Wherever a method is named below, the value is a machine-learned estimate of what it would give, not a calculation or measurement. Some random noise has been added.

If surrogate HSE06 is used for P occupying one O site directly beside C on the Ge sublattice in GeO2 (P3121), the resulting neutral-pair binding energy (positive when the pair is more stable than its separate neutral parts) is 1.84 eV.
Within surrogate HSE06, the defect-defect binding energy for the first-neighbour pair formed by the Na_i defect and Zn occupying one Al site in wurtzite AlN (remark: all defects neutral) comes to 5.4 eV.
In the surrogate HSE06 description of an extra Ni atom between lattice sites immediately neighbouring Li on the Al sublattice in Al2O3 (C2/m), the binding energy (drop in energy from two distant neutral defects to one neutral pair) is 6.3 eV.
Estimated binding energy (drop in energy from two distant neutral defects to one neutral pair) for H occupying one Te site in the first coordination shell of P at a site normally held by Zn in zinc-blende ZnTe (surrogate HSE06): 2.1 eV.
Modelling the C_O substitutional defect directly beside F at an interstitial site in cuprite Cu2O with surrogate HSE06, one finds that the binding energy (cost of moving the two defects far apart, all species neutral) is 0.3 eV.
